Estimated by a model fitted to DFT

[ML-HSE06] polar orthorhombic HfO2 [Pca21], interstitial Hf next to interstitial O: stabilization energy of the pair in Hf_i(+1) + O_i(-2) → Hf_i–O_i(-1) = 0.92 eV
[ML-predicted HSE06] 4H-SiC, Hf in place of one Si atom next to N at a C site: pair binding energy at total charge 0 = 0.65 eV
[ML-predicted HSE06] zinc-blende ZnSe, C on the Se sublattice directly beside a single Cl interstitial: neutral-state association energy = 1.71 eV
[ML-estimated HSE06] WS2 [P63/mmc], interstitially diffusing Ge in charge state +1, bulk 2H: migration barrier = 1.12 eV
[ML-estimated HSE06] monoclinic ZrO2, 1NN complex of O substituting for Zr with one Na atom in an interstitial position (remark: shallow levels aren't counted): transition level above valence band (-4/-5) = 5.17 eV
[surrogate HSE06] Si2N2O [Cmc21], Cl_i defect paired with Cl substituting for N at nearest-neighbour distance: binding energy for E_F pinned at the valence band's top = -0.87 eV
[ML-predicted HSE06] zircon-type ZrSiO4, Cd at a site normally held by Si immediately neighbouring the Sr-on-Si substitution (remark: shallow levels aren't counted): energy of the +2/+1 transition above the valence band top = 0.57 eV
[ML-HSE06] diamond-cubic Ge, B_Ge-Fe_i complex: Fermi-level-dependent binding energy at the valence band's top = 0.47 eV
[estimated HSE06] InGaZnO4 [P2/m], single Mn interstitial paired with one W atom in place of a host In atom at nearest-neighbour distance, an ordered alloy: stabilization energy of the pair in W_In(+1) + Mn_i(0) → W_In–Mn_i(+1) = 0.55 eV
[ML-estimated HSE06] θ-Al2O3, interstitial Na atom paired with Ta on the Al sublattice at nearest-neighbour distance: binding energy (positive if they attract) (Ta_Al(+2) + Na_i(+1) → Ta_Al–Na_i(+3)) = -0.89 eV
[surrogate HSE06] 2H-MoS2, nearest-neighbor pair of a Ni interstitial and interstitial Co: binding energy with the Fermi level at the valence band's top = -0.42 eV
[ML-HSE06] 2H-AlN, Sr_Al-V_Al pair: binding energy with the Fermi level at mid-gap = 0.17 eV
[ML-r2SCAN] hcp Co, vacancy-mediated C_Co (V_Co partner): long-range migration barrier = 0.81 eV
[ML-HSE06] cubic BN, La_B-O_N pair (remark: shallow levels aren't counted): transition level above valence band (0/-1) = 4.85 eV
[ML-predicted HSE06] α-quartz SiO2, complex of Na at a Si site and O substituting for Si: charge-neutral pair binding energy = 3.44 eV
[surrogate HSE06] In2O3, Cl_O with a neighbouring V_O in charge state +1, bixbyite: migration barrier = 2.75 eV
[estimated HSE06] β-Ga2O3, Te_O-O_i pair: binding energy (positive if they attract) (Fermi level at the host's own trapped hole's level) = 0.72 eV
[ML-HSE06] rutile SnO2, Al on Sn's site next to Ba on Sn's site: binding energy (positive if they attract) (Al_Sn(0) + Ba_Sn(0) → Al_Sn–Ba_Sn(0)) = 1.48 eV
[estimated HSE06] wurtzite GaN, lithium interstitial beside a carbon interstitial (remark: shallow levels aren't counted): +2/+1 thermodynamic level (from VBM) = 1.22 eV
[ML-predicted HSE06] cubic Y2O3 [Ia-3], H atom at an interstitial site beside a Zn_Y substitution: E_B (neutral) = 5.02 eV
[surrogate r2SCAN] GeO2, mobile interstitial B, q = -1, α-quartz: migration enthalpy = 2.01 eV
[ML-HSE06] hafnon, HfSiO4, single C interstitial and one Ge atom in place of a host Si atom on neighbouring sites (remark: shallow levels aren't counted): +4/+2 charge-state transition energy above the VBM = 2.45 eV
[ML-estimated HSE06] silicon, Ca_Si with a neighbouring V_Si [-1]: migration barrier = 2.49 eV
[surrogate HSE06] β-Si3N4, Mg_Si-S_N pair (remark: shallow levels aren't counted): 0/-1 level, VBM-referenced = 0.99 eV